Surrogate-model predictions

compound & space group & case & theory & remark & result \\
\hline
diamond cubic Si & - & Te on Si's site next to interstitial Mn & surrogate HSE06 & shallow levels aren't counted & ε(+2/+1) − E_V 0.3 eV \\
La2O3 & P-3m1 & Ag substituting La and migrating via a La vacancy in the -5 charge state, hexagonal & ML-HSE06 & - & diffusion barrier 1.35 eV \\
monoclinic HfO2 & - & Na on Hf's site next to interstitial Ni & surrogate HSE06 & - & fixed-charge binding energy (q = +2) 1.83 eV \\
YF3 & Pnma & W atom at an interstitial site carrying total charge +1, orthorhombic & surrogate r2SCAN & - & rate-limiting migration barrier 1.48 eV \\
HfZrO4 & Pc & N at a site normally held by O with Mg occupying one Zr site as its nearest neighbour, an ordered alloy & surrogate HSE06 & - & binding energy (positive if they attract) (Mg_Zr(-2) + N_O(+1) → Mg_Zr–N_O(-1)) 0.72 eV \\
Si2N2O & Cmc21 & nearest-neighbour pair of As on the Si sublattice and the Be_Si substitutional defect & estimated HSE06 & - & pair binding energy for a Fermi level at the valence band's top 0.25 eV \\
m-ZrO2 & - & F on O's site next to interstitial Be & ML-estimated HSE06 & - & fixed-charge binding energy (q = +1) 0.12 eV \\
bixbyite Sc2O3 & - & interstitial La in the +3 charge state & surrogate r2SCAN & - & migration energy 2.24 eV \\